Ba4ErSc4CuPbSe13 in P-1, (11-1) surface by ML-DFT-r2SCAN -> r2SCAN-calculated adsorption energy E_ads for CO -0.72 eV
Tl2TiAs2O6 in P-3m1 by ML-r2SCAN+rVV10 -> shear modulus 27.4 GPa